These calculated values have been blurred a little, so none is exact

crystal, space group, system, functional, remark, result
4H-SiC, -, (Sc_Si + Be_Si) complex, approximate HSE06, Be_Si–Sc_Si(+1) can rearrange into a lower defect; Be_Si–Sc_Si can rearrange into a lower defect, "E_bind (Fermi level at the valence band maximum, energy released on pairing) 1.53 eV"
α-Al2O3, R-3c, La on Al's site next to a vacancy of O, approximate HSE06, -, "E_bind (neutral pair from neutral constituents, energy released on pairing) 1.56 eV"
monoclinic HfO2, P21/c, C on O's site next to W on Hf's site, approximate HSE06, the host may rearrange around C_O–W_Hf(+7); C_O–W_Hf(+7) may not be converged; C_O–W_Hf(+5) has rearranged away from the named sites; C_O–W_Hf can rearrange into a lower defect, (7+/5+) CTL below the CBM 3.96 eV
GaN, -, (Si_Ga + O_N) complex, approximate HSE06, -, "E_bind (neutral pair from neutral constituents, energy released on pairing) -0.29 eV"
HfZrO₄, Pc, "(Si_Hf + Mg_Hf) complex, alloy in an ordered configuration", approximate HSE06, the host may rearrange around Mg_Hf–Si_Hf(0), "E_bind (Mg_Hf⁻ + Si_Hf⁺ → (Mg_Hf–Si_Hf)⁰, energy released on pairing) 1.49 eV"
monoclinic ZrO₂, P2₁/c, (Si_Zr + Nb_Zr) complex, approximate HSE06, some electrons of Nb_Zr–Si_Zr(-2) may be the host's own, (-/2-) CTL above the VBM 5 eV
beta-Ga₂O₃, -, (C_O + C_O) complex, approximate HSE06, C_O–C_O(+6) may not be converged; the host may rearrange around C_O–C_O(+6); C_O(+5) may not be converged, "E_bind (Fermi level at the host's own trapped hole's level, energy released on pairing) -5.76 eV"